ML estimates for known or invented materials (not simulated directly).

ML-r2SCAN, quasi-harmonic to first order run on rhombohedral ZrZnSe₃ [R3c] finished: mean linear thermal expansion at 300 K by r2SCAN = 10.8 10⁻⁶/K
ML-r²SCAN run on orthorhombic BaBeRuO₄ [Pna2₁] finished: formation energy = -2.22 eV/atom
ML-r²SCAN run on FeNi on amorphous ZrO2 (remark: a learned potential made the glass; this method failed a lab check) finished: effective work function = 4.34 eV
ML-r²SCAN run on monoclinic RbAlWO₅ [C2/c] finished: mean electron effective mass = 1.67 m_e
ML-r²SCAN run on tetragonal Y₄AuIn₂ [I4/mmm] finished: plasma frequency = 2.62 eV
ML-r2SCAN+rVV10 with HSE06 band edges run on F-43m ZnSe(110) covered by P6₃/mmc Na₃As(0001) finished: valence offset (film less substrate) = 1.58 eV
ML-r2SCAN+rVV10 with HSE06 band edges run on F-43m BN(110) with an I4/mmm NbGa₃(101) overlayer (remark: this method failed a lab check) finished: electron barrier = 2.85 eV
ML-r2SCAN+rVV10 with HSE06 band edges run on Sb(0001) on a ZnO(10−10) substrate finished: electron barrier = 0.42 eV
ML-HSE06, on the structure from r2SCAN run on cubic MgTi₇Nb₈Te₈O₄₈ [P2₁3] finished: electronic permittivity = 4.82
ML-r2SCAN with HSE06 band edges run on monoclinic Pb₃GeO₅ [P2₁], bismuth-on-lead substitution (remark: further charges may be stable) finished: transition level above valence band (+1/0) = 3.01 eV
ML-HSE06 run on In4AsP3 [Amm2], S on P's site (remark: further charges may be stable) finished: transition level above valence band (+1/0) = 1.09 eV
ML-r2SCAN+rVV10 run on Fm-3m LiF(100)/P4₁2₁2 TeO₂(101) stack (remark: this method failed a lab check) finished: work of separation = 0.31 J/m²
ML-r2SCAN with HSE06 band edges run on Hf2Si on O-terminated diamond(111) (remark: this method failed a lab check) finished: electron barrier = 3.10 eV
ML-r²SCAN run on tetragonal V₂CoAu₂(114) surface [I4/mmm] finished: surface energy = 1.66 J/m2
ML-r2SCAN with HSE06 band edges run on film of Mg₂Er on GaAs(001) (remark: this method failed a lab check; 4f levels left out) finished: electron barrier = 0.27 eV
ML-r²SCAN run on monoclinic CaPrMgTaO₆ [Pc] finished: shear modulus = 85 GPa
ML-r2SCAN+U run on orthorhombic MnAlSnO₅ [Pnnm] (remark: without LO-TO splitting) finished: highest zone-center phonon frequency = 860 cm-1
ML-HSE06 run on Ni2Nb2O7 [P21], (10-1) surface, from the bulk band edges finished: ionization energy = 7.89 eV
ML-r²SCAN run on rhombohedral Bi₆TeO₁₂(40-41) surface [R-3] finished: surface energy = 0.40 J/m2
ML-r2SCAN+rVV10 run on Ge/Sn-doped ZnO glass (19 cation % Ge and 4 cation % Sn) (remark: a learned potential made the glass) finished: density = 5.36 g/cm³
ML-PBE0 run on Th2TaOs5O2 [I4/mmm] finished: predicted band gap = 0.06 eV
ML-HSE06 run on monoclinic Mg₃Te₂Se [Cc] finished: electronic permittivity = 4.79
ML-r2SCAN+U and HSE06 run on orthorhombic CuV₂O₆ [Pbcn] finished: electronic permittivity = 5.91
ML-r²SCAN run on amorphous As60Al40 oxynitride with 37% N (remark: a learned potential made the glass) finished: predicted gap with tail states = 2.62 eV
ML-r2SCAN+rVV10 run on rhombohedral BaHg₄Te₃S₉ [R-3] finished: bulk modulus = 25.8 GPa
ML-r2SCAN+rVV10 with HSE06 band edges run on monolayer ZrS₂ supported on PdTe₂ (remark: this method failed a lab check) finished: electron barrier = 0.30 eV
ML-r²SCAN run on interface between Pd₃Zr and amorphous SiO₂ (remark: a learned potential made the glass; this method failed a lab check) finished: effective work function = 4.25 eV
ML-r2SCAN+rVV10 run on orthorhombic ZnMg₂S₃ [Fdd2] finished: mean lattice thermal conductivity with one isotope of each element at 300 K by the Boltzmann equation in r2SCAN = 11.5 W/(m K)
ML-r²SCAN run on monoclinic LaCoGa₂ [C2/m] finished: shear modulus = 35.3 GPa
ML-r²SCAN run on cubic ZrC(100) surface [Fm-3m] finished: adsorption energy of OOH by r2SCAN = 3.03 eV
ML-r²SCAN run on monoclinic Na₂Ca₃PaSe₆ [C2/m] finished: static dielectric constant = 11.7
ML-r²SCAN run on Zr6Ni5B6Pd3Au3 [Cmmm] finished: plasma frequency = 2.86 eV